Surrogate-model predictions

## chalcopyrite MgGeAs2 (100) on monoclinic Ga2O3 (100)
ML-predicted r2SCAN+rVV10 results
work of separation W_sep: 0.55 J/m2

## delafossite PtCoO2 (01-12) on hexagonal Ho (0001)
ML-predicted r2SCAN+rVV10 results
work of separation W_sep: 4.35 J/m2

## rhombohedral TlBiS2 (01-12) on orthorhombic FeP2 (101)
ML-predicted r2SCAN+rVV10 results
work of separation W_sep: 1.18 J/m2

## cubic PrB6 (111) on rhombohedral Zr3O (0001)
ML-predicted r2SCAN+rVV10 results
work of separation W_sep: 3.75 J/m2

## rutile RuO2 (101) on L12 VRh3 (111)
ML-predicted r2SCAN+rVV10 results
work of separation W_sep: 3.4 J/m2

## chalcopyrite MgGeAs2 (110) on tetragonal AgAlSe2 (110)
ML-predicted r2SCAN+rVV10 results
work of separation W_sep: 1.18 J/m2

## rhombohedral LiPb (01-12) on fcc Cu (111)
ML-predicted r2SCAN+rVV10 results
work of separation W_sep: 1.81 J/m2

## cubic SrMg (110) on cubic CdTe (110)
ML-predicted r2SCAN+rVV10 results
remark: this method failed a lab check: work of separation
work of separation W_sep: 1.22 J/m2

## tetragonal TiAl3 (001) on rhombohedral PrAlO3 (01-12)
ML-predicted r2SCAN+rVV10 results
remark: this method failed a lab check: work of separation
work of separation W_sep: 1.74 J/m2

## hexagonal ScB2 (10-11) on zircon-type GdVO4 (110)
ML-predicted r2SCAN+rVV10 results
remark: this method failed a lab check: work of separation
work of separation W_sep: 1.71 J/m2

## tetragonal NbTe4 (100) on tetragonal Ta2B (101)
ML-predicted r2SCAN+rVV10 results
work of separation W_sep: 2.33 J/m2

## bcc Nb (110) on half-Heusler VFeSb (110)
ML-predicted r2SCAN+rVV10 results
remark: this method failed a lab check: work of separation
work of separation W_sep: 3.89 J/m2

## antifluorite Rh2P (111) on MAX-phase Ti2AlN (0001)
ML-predicted r2SCAN+rVV10 results
work of separation W_sep: 4.54 J/m2

## L12 VRh3 (110) on anti-ThCr2Si2-type Gd2BiO2 (001)
ML-predicted r2SCAN+rVV10 results
work of separation W_sep: 3.23 J/m2

## P4/mmm FePt(100) on C2/m TaTe2(20-1)
ML-predicted r2SCAN+rVV10 results
work of separation W_sep: 1.59 J/m2

## monoclinic HfO2 (10-1) on rhombohedral MgCN2 (01-12)
ML-predicted r2SCAN+rVV10 results
work of separation W_sep: 1.49 J/m2

## hexagonal BeO (10-10) on chalcopyrite-type CuPN2 (101)
ML-predicted r2SCAN+rVV10 results
work of separation W_sep: 1.27 J/m2

## trigonal V6C5 (0001) on hexagonal TaB2 (10-11)
ML-predicted r2SCAN+rVV10 results
work of separation W_sep: 4.37 J/m2

## cubic ScPt (110) on orthorhombic SrSnO3 (001)
ML-predicted r2SCAN+rVV10 results
remark: this method failed a lab check: work of separation
work of separation W_sep: 2.76 J/m2

## cubic Ti2C (100) on hexagonal YCuO2 (11-22)
ML-predicted r2SCAN+rVV10 results
remark: this method failed a lab check: work of separation
work of separation W_sep: 2.2 J/m2

## bcc Nb (110) on cubic ZnGa2O4 (100)
ML-predicted r2SCAN+rVV10 results
remark: this method failed a lab check: work of separation
work of separation W_sep: 3.52 J/m2

## P63/mmc Zr2InN(0001) on Fm-3m HoTe(100)
ML-predicted r2SCAN+rVV10 results
work of separation W_sep: 2.05 J/m2

## rhombohedral AlF3 (01-12) on orthorhombic SrGd2O4 (001)
ML-predicted r2SCAN+rVV10 results
work of separation W_sep: 1.1 J/m2

## trigonal CaMg2Bi2 (0001) on rhombohedral NaInSe2 (10-14)
ML-predicted r2SCAN+rVV10 results
work of separation W_sep: 0.67 J/m2

## tetragonal Ta2Ni (211) on tetragonal Ni3P (100)
ML-predicted r2SCAN+rVV10 results
work of separation W_sep: 4.91 J/m2

## cubic Ni3Ge (100) on cubic GaAs (100)
ML-predicted r2SCAN+rVV10 results
remark: this method failed a lab check: work of separation
work of separation W_sep: 3.57 J/m2

## cubic CaSe (100) on β-TeO3 (10-11)
ML-predicted r2SCAN+rVV10 results
work of separation W_sep: 1.55 J/m2

## Tl (0001)/B-terminated ScB2 (0001)
ML-predicted r2SCAN+rVV10 results
remark: this method has passed no lab check, and failed one on pairs that react
work of separation W_sep: 1.96 J/m2

## cubic HfB12 (110) on cubic Bi4Si3O12 (110)
ML-predicted r2SCAN+rVV10 results
remark: this method failed a lab check: work of separation
work of separation W_sep: 1.56 J/m2

## tetragonal Hf2Si (101) on orthorhombic ZrSi (111)
ML-predicted r2SCAN+rVV10 results
work of separation W_sep: 4.14 J/m2

## P4/mcc NbTe4(110) on Cmcm TaB(111)
ML-predicted r2SCAN+rVV10 results
work of separation W_sep: 1.72 J/m2

## orthorhombic Ru5Si3 (110) on hexagonal Hf5Si3 (10-10)
ML-predicted r2SCAN+rVV10 results
work of separation W_sep: 4.9 J/m2